{"formula": "V8Y7SbO32", "sg": "#15", "xc": "ML-r2SCAN", "m_e* [m0]": 5.3}
{"formula": "Y2CS", "sg": "P63/mmc", "case": "(10-10) surface", "xc": "ML-r2SCAN+rVV10", "surface formation energy [J m-2]": 1.31}
{"formula": "film of hexagonal CaIn2P2(0001) on hexagonal CdS(10-10)", "xc": "ML-r2SCAN+rVV10 with HSE06 band edges", "band offset VBM(film) − VBM(substrate) [eV]": 1.73}
{"formula": "Si3S (0001) surface", "sg": "#166", "xc": "ML-r2SCAN+rVV10", "surface formation energy [J m-2]": 0.19}
{"formula": "Au3PdCd8Sr2", "sg": "#156", "xc": "ML-r2SCAN+rVV10", "ΔE_f [eV per atom]": -0.38}
{"formula": "cubic Cs2TeCl6(100) on cubic GaN(110)", "xc": "ML-r2SCAN+rVV10", "remark": "this method failed a lab check", "work of separation [J m-2]": 0.33}
{"formula": "La0.5Y0.5InO3/SrHfO3 on GdGaO3(001)", "xc": "an ML model of a dielectric-dependent hybrid+SOC", "remark": "this method failed a lab check", "band offset VBM(first layer) − VBM(second layer) [eV]": 0.69}
{"formula": "Cu(111) on Si-ended Mo5Si3(110) (W5Si3 structure)", "xc": "ML-r2SCAN+rVV10", "remark": "this method failed a lab check", "work of separation [J m-2]": 3.06}
{"formula": "MgBeSi2P4", "sg": "I-4", "case": "C on P's site", "xc": "an ML model of the study of a defect (r2SCAN, against HSE06's band edges)", "remark": "further charges may be stable", "defect formation energy for a midgap Fermi level, minimized over the allowed atomic chemical potentials [eV]": 1.93}
{"formula": "interface of AlAs with In0.25Al0.75N on In0.1875Al0.8125N(0001)", "xc": "ML-HSE06+SOC", "remark": "this method failed a lab check", "band offset CBM(second layer) − CBM(first layer) [eV]": -0.10}
{"formula": "GeS2 (germanium disulfide)", "sg": "#122", "xc": "ML-r2SCAN", "remark": "without LO-TO splitting", "highest Γ-point phonon frequency [1/cm]": 411}
{"formula": "HoYP2Se3S3", "sg": "#11", "case": "F_{Se}", "xc": "ML-r2SCAN+rVV10 with HSE06 band edges", "remark": "further charges may be stable; 4f levels left out", "E(0/-) - E_VBM [eV]": 1.20}